Estimated by a model fitted to DFT

R-3c LaCuO3(10-14) on Fm-3m K2Se(110) | estimated r²SCAN+rVV10 (remark: this method failed a lab check: work of separation) | work of separation 1.01 J/m²
tetragonal hafnium oxide (100)/bismuth oxyfluoride (001) junction | estimated r²SCAN+rVV10 | work of separation 0.84 J/m²
interface between tantalum(110) and PtCoO₂(01−12) | estimated r²SCAN+rVV10 (remark: this method has passed no lab check, and failed one on pairs that react) | work of separation 4.24 J/m²
interface between titanium(0001) and vanadium disilicide (11−21) | estimated r²SCAN+rVV10 (remark: this method has passed no lab check, and failed one on pairs that react) | work of separation 4.54 J/m²
strontium zinc oxide (001)/calcium orthostannate (010) junction | estimated r²SCAN+rVV10 | work of separation 2.77 J/m²
molybdenum monoboride (001)/tin disulfide (0001) junction | estimated r²SCAN+rVV10 (remark: this method failed a lab check: work of separation) | work of separation 1.61 J/m²
VTc(100)/NdPdBi(110) junction | estimated r²SCAN+rVV10 (remark: this method failed a lab check: work of separation) | work of separation 2.86 J/m²
pentamolybdenum trisilicide (100)/KPrO₂(0001) junction | estimated r²SCAN+rVV10 (remark: this method failed a lab check: work of separation) | work of separation 0.65 J/m²